# Estimates from a network trained on simulations for real and hypothetical materials

| Compound | Symmetry | System | Theory | Remark | Result |
|---|---|---|---|---|---|
| CuInSnS$_{4}$ | I$\bar{4}$, no. 82 | Cu-on-In antisite, at the chemical potential limit most favorable to the defect | ML-r2SCAN with HSE06 band edges | further charges may be stable | defect formation energy with E$_{F}$ halfway between the VBM and CBM 0.82 eV |
| junction between PbTiO$_{3}$ and PbGeO$_{3}$ on NaSbO$_{3}$(001) | - | - | an ML model of a dielectric-dependent hybrid+SOC | this method failed a lab check | CBM of PbGeO$_{3}$ relative to PbTiO$_{3}$ -1.83 eV |
| monolayer WSi$_{2}$N$_{4}$ on a 1T-TaSe$_{2}$ electrode | - | - | ML-r2SCAN+rVV10 | - | unrelaxed work of adhesion 0.31 J/m² |
| KRh$_{2}$P$_{4}$(100) surface | I4/mmm, no. 139 | - | ML-DFT-r2SCAN | - | work function 3.93 eV |
| amorphous Zr$_{0.9}$Si$_{0.1}$Se$_{2}$/Si$_{3}$Ge heterojunction | - | - | ML-r2SCAN with hybrid band edges | a learned potential made the glass; this method failed a lab check | CBO (Zr$_{0.9}$Si$_{0.1}$Se$_{2}$ relative to Si$_{3}$Ge) 0.93 eV |
| Si$_{2}$Ge$_{3}$Sb$_{6}$Te$_{16}$ | P2$_{1}$, no. 4 | - | ML-DFT-r2SCAN | - | formation energy from the elements -0.07 eV per atom |
| Nb$_{0.61}$Zr$_{0.26}$Hf$_{0.13}$O$_{2.305}$ glass | - | - | ML-r2SCAN+rVV10 | a learned potential made the glass | Young modulus 93 GPa |
| Nd$_{7}$Mo$_{7}$O$_{30}$ | R$\bar{3}$, no. 148 | vacancy-mediated Nd self-diffusion, ion charge: 2, path: the easiest | ML-r2SCAN+U on a learned potential's paths | - | activation energy for migration 2.52 eV |
| Pb$_{2}$SiO$_{4}$ (dilead silicate) | P$\bar{1}$, no. 2 | - | ML-DFT-HSE06 | - | high-frequency relative permittivity 4.10 |
| Si$_{0.61}$B$_{0.23}$Al$_{0.16}$O$_{1.805}$ glass | - | - | ML-r2SCAN with HSE06's shift | a learned potential made the glass; this method failed a lab check | estimated E$_{Tauc}$ 7.42 eV |
| Sc$_{5}$O$_{6}$(BO$_{3}$) | Cmc2$_{1}$, no. 36 | - | ML-DFT-r2SCAN | - | hole effective mass m$_{p}$* 5.8 m0 |
| S$_{57}$Sb$_{11}$Se$_{4}$Si$_{28}$ glass | - | - | ML-r2SCAN+rVV10 | a learned potential made the glass | energy of formation ΔE$_{f}$ -0.51 eV per atom |
| Cu$_{13}$Ge$_{2}$(2$\bar{1}$0) surface | P$\bar{1}$, no. 2 | - | ML-r2SCAN+rVV10 | - | work function 4.91 eV |
| As$_{5}$Ge$_{28}$Te$_{67}$ glass | - | - | ML-r2SCAN+rVV10 | a learned potential made the glass | Young modulus 21.0 GPa |
| RbNd$_{2}$CuS$_{4}$ | Cmcm, no. 63 | - | ML-DFT-r2SCAN | - | average LTC at 300 K excluding isotope scattering, from r2SCAN Boltzmann transport calculations 2.32 W/(m K) |
| BiPO$_{4}$ (bismuth(III) phosphate) | P2$_{1}$/c, no. 14 | - | ML-DFT-r2SCAN | - | m$_{e}$* 0.96 m0 |